Estimates for ideal, clean interfaces

With estimated r2SCAN+rVV10, we obtain for a CrB-type NiB(010)/perovskite Ti$_{3}$AlN(110) stack a separation work of 4.24 J m-2.